Properties predicted by machine learning for real and hypothetical materials (not first-principles results):

hexagonal Ta3YO6 [No. 189] was studied in ML-HSE06 hybrid DFT, where its estimated bandgap energy equals 2.0 eV.

a-SiAlTaOx (Si:Al:Ta = 76:17:7) was studied in ML-r2SCAN meta-GGA (remark: a learned potential made the glass), where its ΔE_form equals -2.9 eV atom⁻¹.